Estimates, from a fitted model

ML-estimated volume per atom [Å³]
SmCo3SI6Br: 31.9
CuNdTe2BrO6: 17.15
Rh2Sn11: 23.9
Ca(OH)I: 20.4
CoBe2Eu2La5O13: 12.98
monoclinic Al28H16O2 (C2/c): 13.93
RbCs2YI6: 49.3
Tb2BaB6TeO16: 11.92
Sn6Sb5Br7: 31.7
Nb8LuSr6H3O29: 12.97
WZr4: 21.6
PtCe3: 29.1
CdLa2SrS5: 24.4
Li3HPtSe2Cl2O6: 14.61
Ta0.9Lu0.1C: 11.32
AgCs2P3Se6: 30.4
Sr2Ga2Si5HO15: 12.11
NdC2Rh3: 13.63
Hg2Ti0.8Ru1.2O7: 12.81
AuLi4Na3Se5: 21.4
K2AsH5O6: 12.05
GaBr3O9: 14.77
monoclinic GaCe2As2O (C2/m): 21.9
Sr2CuSi2O6Br2: 16.68
N8F20Tm19: 14.24
AgH2O12P3Zn3: 11.68
Ni4Cr3Li18Ge12: 14.59
Na2K2B2O5: 13.15
ZrTe2MoO9: 14.46
Ga2Ta: 17.03
Na2V2O7: 13.98
Al2Mg0.05Sr0.95Zn2: 20.9